Machine-learning estimates, not calculations

CoAl2O4 (100) [Fd-3m]/RuSe2 (100) [Pa-3] interface by estimated r2SCAN+rVV10 → interface separation energy 1.66 J/m2
K (110) deposited on rutile-type MgF2 (110) by estimated r2SCAN+rVV10 (remark: this method failed a lab check: a work of adhesion's change between two substrates) → work of interfacial separation per unit area 0.43 J/m2